Estimates for ideal, clean interfaces

crystal & method & remark & result \\
\hline
Hf$_{3}$Si$_{2}$(110)/ilmenite-type CaSnO$_{3}$(0001) interface & ML-predicted r2SCAN+rVV10 & this method failed a lab check: work of separation & work per unit area to separate the interface into two free surfaces 1.07 J m-2 \\
NdTe(100)/ZrCoBi(110) interface & ML-predicted r2SCAN+rVV10 & this method failed a lab check: work of separation & work per unit area to separate the interface into two free surfaces 1.46 J m-2 \\
Bi(0001) on TiAl-ended Ti3AlC(001) (antiperovskite structure) & ML-predicted r2SCAN+rVV10 & this method has passed no lab check, and failed one on pairs that react & reversible work per unit area to separate the interface into two free surfaces 1.19 J m-2 \\
YF$_{3}$(010)/HfGeTe$_{4}$(010) interface & ML-predicted r2SCAN+rVV10 & - & work per unit area to separate the interface into two free surfaces 0.21 J m-2 \\